Estimated by a model fitted to DFT

film of VTc (111) on CrB (010) by surrogate r2SCAN+rVV10 -> ideal work of separation (W_sep) 4.99 J/m2
film of NiGe (001) on Ti3O (0001) by surrogate r2SCAN+rVV10 -> ideal work of separation (W_sep) 3.98 J/m2
Cmcm V2B3(010) on I-4 Ni3P(110) by surrogate r2SCAN+rVV10 -> ideal work of separation (W_sep) 4.97 J/m2
film of YRh2 (110) on LiBr (110) by surrogate r2SCAN+rVV10 (remark: this method failed a lab check: work of separation) -> ideal work of separation (W_sep) 0.86 J/m2
film of PdTe (0001) on LuNbO4 (010) by surrogate r2SCAN+rVV10 (remark: this method failed a lab check: work of separation) -> ideal work of separation (W_sep) 0.4 J/m2
film of MgCu2 (111) on YB2 (10-11) by surrogate r2SCAN+rVV10 -> ideal work of separation (W_sep) 2.88 J/m2
film of CoGe (100) on YZn (100) by surrogate r2SCAN+rVV10 -> ideal work of separation (W_sep) 3.46 J/m2
film of HfN (100) on TaMoN (001) by surrogate r2SCAN+rVV10 -> ideal work of separation (W_sep) 3.37 J/m2